According to ML-DFT-r2SCAN, the (112) surface of Mo2Sc3 (I4/mmm) has a specific surface energy of 1.52 J m⁻².
At the ML-r2SCAN+rVV10 level, a (100) slab of magnesium ruthenium telluride MgRu<sub>2</sub>Te<sub>5</sub> (No. 44) shows a work function φ of 4.77 eV.
At the ML-DFT-r2SCAN level, ordered BeSe<sub>0.5</sub>S<sub>0.5</sub> (No. 112) shows a high-frequency dielectric constant ε<sub>∞</sub> (r2SCAN) of 5.28.
According to ML-DFT-HSE06, amorphous SiLaAlTiO<sub>x</sub>N<sub>y</sub> (Si:La:Al:Ti = 50:26:19:5, O:N = 84:16) (remark: a learned potential made the glass) has a predicted band gap including tail states of 4.18 eV.